Surrogate-model predictions for known or invented materials (not simulated directly):

We ran ML-r²SCAN+rVV10 on non-crystalline Sn$_{0.48}$Se$_{0.3}$Al$_{0.22}$ (remark: a learned potential made the glass) and found that its mass per unit volume is 5.0 g cm⁻³. We ran ML-r²SCAN+rVV10 on non-crystalline silicon boron oxynitride (B/(Si+B) = 0.15, N/(N+O) = 0.29) (remark: a learned potential made the glass) and found that its mass per unit volume is 2.4 g cm⁻³. We ran ML-r²SCAN+rVV10 on non-crystalline Sn$_{0.75}$Zn$_{0.2}$Sr$_{0.05}$O$_{1.75}$ (remark: a learned potential made the glass) and found that its mass per unit volume is 6.3 g cm⁻³. When amorphous As20Ge34P14Se32 is calculated with ML-r²SCAN+rVV10 (remark: a learned potential made the glass), the mass per unit volume is 4.5 g cm⁻³.